Machine-learning estimates, not calculations

HfO2 (Pca21), La on Hf's site next to interstitial Ni
functional: estimated HSE
binding energy E_b (energy cost of separating the pair) for La_Hf′ + Ni_i^{•••} -> (La_Hf-Ni_i)^{••}: 0.82 eV

ZnGaInO4 (P2/m), Ca_In–Y_In center, alloy in an ordered configuration
functional: surrogate HSE
binding energy E_b (energy cost of separating the pair) for Ca_In^{×} + Y_In^{×} -> (Ca_In-Y_In)^{×}: 0.12 eV

zinc-blende InP (F-43m), Be_In–F_i center
functional: estimated HSE
binding energy E_b (energy cost of separating the pair) for E_F at the VBM: 0.89 eV

4H-SiC (P6_3mc), Ba_C–Ga_Si center
functional: ML-estimated HSE
binding energy E_b (energy cost of separating the pair) for neutral defects: 2.15 eV

beta-Ga2O3, V_Ga–V_Ga center
functional: surrogate HSE
binding energy E_b (energy cost of separating the pair) for neutral defects: 1.65 eV

monoclinic ZrO2 (P21/c), La on Zr's site next to Se on O's site
functional: ML-predicted HSE
binding energy E_b (energy cost of separating the pair) for La_Zr^{•} + Se_O^{••••} -> (La_Zr-Se_O)^{•••••}: 1.3 eV

rutile SnO2, C_O–F_O center
functional: ML-predicted HSE
binding energy E_b (energy cost of separating the pair) for C_O^{••••••} + F_O^{•} -> (C_O-F_O)^{•••••••}: -1.66 eV

zinc-blende GaP (F-43m), C on P's site next to Sr on Ga's site
functional: surrogate HSE
binding energy E_b (energy cost of separating the pair) for C_P′ + Sr_Ga′ -> (C_P-Sr_Ga)′′: -0.17 eV

zinc-blende CdTe (F-43m), Cl_Te–O_Te center
functional: surrogate HSE
binding energy E_b (energy cost of separating the pair) for neutral defects: 0.2 eV

wurtzite GaN (P63mc), Ca on Ga's site next to Y on Ga's site
functional: ML-predicted HSE
binding energy E_b (energy cost of separating the pair) for neutral defects: -0.01 eV

Ge-I, sulfur on a lattice site paired with vanadium on a lattice site
functional: ML-estimated HSE
binding energy E_b (energy cost of separating the pair) for neutral defects: 1.63 eV

ordered Hf0.5Zr0.5O2 (Pc), As_Hf–Mg_Hf center, alloy in an ordered configuration
functional: ML-estimated HSE
binding energy E_b (energy cost of separating the pair) for As_Hf′′′ + Mg_Hf′′ -> (As_Hf-Mg_Hf)′′′′′: -0.46 eV

h-BN, C_B–Co_i center
functional: ML-HSE
binding energy E_b (energy cost of separating the pair) for neutral defects: 1.74 eV

zinc-blende SiGe (F-43m), Ca on Si's site next to O on Si's site, an ordered alloy
functional: ML-predicted HSE
binding energy E_b (energy cost of separating the pair) for Ca_Si′′ + O_Si^{×} -> (Ca_Si-O_Si)′′: 1.04 eV

wurtzite AlN (P6_3mc), silver substituting for aluminum paired with the vanadium interstitial
functional: ML-predicted HSE
binding energy E_b (energy cost of separating the pair) for Ag_Al′ + vanadium_i^{••} -> (Ag_Al-vanadium_i)^{•}: 2.96 eV

cubic Y2O3 (Ia-3), H_i–Mn_i center
functional: ML-HSE
binding energy E_b (energy cost of separating the pair) for H_i^{•} + Mn_i^{••••} -> (H_i-Mn_i)^{•••••}: -1.11 eV

bixbyite In2O3 (Ia-3), Nb on In's site next to Ta on In's site
functional: ML-estimated HSE
binding energy E_b (energy cost of separating the pair) for Nb_In^{••} + Ta_In^{••} -> (Nb_In-Ta_In)^{••••}: -1.14 eV

alpha-Al2O3 (R-3c), F_O–Fe_Al center
functional: ML-HSE
binding energy E_b (energy cost of separating the pair) for F_O^{•} + Fe_Al′′ -> (F_O-Fe_Al)′: 1.58 eV

α-CaF2, Ag_Ca–O_F center
functional: surrogate HSE
binding energy E_b (energy cost of separating the pair) for Ag_Ca^{×} + O_F^{•} -> (Ag_Ca-O_F)^{•}: 0.91 eV

c-Si, Li_Si–H_i center
functional: ML-predicted HSE
binding energy E_b (energy cost of separating the pair) for E_F at the VBM: 1.22 eV

quartz (SiO2) (P3_221), Ga_O–Sn_Si center
functional: ML-HSE
binding energy E_b (energy cost of separating the pair) for neutral defects: 1.43 eV

C (Fd-3m), As on C's site next to interstitial Fe
functional: estimated HSE
binding energy E_b (energy cost of separating the pair) for As_C^{×} + Fe_i′ -> (As_C-Fe_i)′: 2.84 eV

cubic GaSb, Cu_Ga–O_i center
functional: ML-HSE
binding energy E_b (energy cost of separating the pair) for Cu_Ga^{×} + O_i^{×} -> (Cu_Ga-O_i)^{×}: 0.21 eV

zinc-blende ZnS, Ge_Zn–Ge_Zn center
functional: surrogate HSE
binding energy E_b (energy cost of separating the pair) for Ge_Zn^{×} + Ge_Zn^{×} -> (Ge_Zn-Ge_Zn)^{×}: 0.32 eV

2H-MoS2 (P6_3/mmc), F_S–Y_Mo center
functional: ML-predicted HSE
binding energy E_b (energy cost of separating the pair) for F_S^{×} + Y_Mo′ -> (F_S-Y_Mo)′: 1.74 eV

cubic ZnSe, Zr_Zn–H_i center
functional: ML-HSE
binding energy E_b (energy cost of separating the pair) for Zr_Zn^{••} + H_i^{•} -> (Zr_Zn-H_i)^{•••}: -0.63 eV

wurtzite ZnO (P6_3mc), Cl_O–Li_i center
functional: surrogate HSE
binding energy E_b (energy cost of separating the pair) for Cl_O^{•} + Li_i^{•} -> (Cl_O-Li_i)^{••}: -0.43 eV

rutile TiO2, V_Ti–K_i center
functional: estimated HSE
binding energy E_b (energy cost of separating the pair) for V_Ti′′ + K_i^{•} -> (V_Ti-K_i)′: 1.04 eV

tetragonal TiSrO3, Fe_Ti–Ga_Sr center
functional: ML-estimated HSE
binding energy E_b (energy cost of separating the pair) for Fe_Ti′ + Ga_Sr^{•} -> (Fe_Ti-Ga_Sr)^{×}: 0.05 eV

zinc-blende AlAs, Hf_Al–P_As center
functional: surrogate HSE
binding energy E_b (energy cost of separating the pair) for Hf_Al^{•} + P_As^{×} -> (Hf_Al-P_As)^{•}: 0.12 eV

ceria (CeO2) (Fm-3m), In on Ce's site next to interstitial F
functional: surrogate HSE
binding energy E_b (energy cost of separating the pair) for In_Ce′ + F_i′ -> (In_Ce-F_i)′′: 0.34 eV

α-SnO (P4/nmm), Ag on Sn's site next to Ti on Sn's site
functional: ML-predicted HSE
binding energy E_b (energy cost of separating the pair) for Ag_Sn^{×} + Ti_Sn^{×} -> (Ag_Sn-Ti_Sn)^{×}: 0.13 eV